Task: estimate the ML-r2SCAN+rVV10 with HSE06 band edges result for single-layer HfS2 supported on IrTe2 (remark: this method failed a lab check).
Answer: electron barrier height 0.3 eV

Q: What does ML-DD-RSH-CAM give for Zn on S's site in HgZnS2 (P-4m2) (remark: further charges may be stable)?
A: The (+/0) defect level above the top of the valence band is 1.8 eV.